Calculated results with some random noise added

F substituting for O neighboring interstitial O in polar orthorhombic hafnia (No. 29) was studied in approximate HSE06 (remark: F_O–O_i(-1) has rearranged away from the named sites), where its E_b (F_O[+] + O_i[2-] ⇌ (F_O-O_i)[-], isolated defects minus complex) equals 0.9 eV.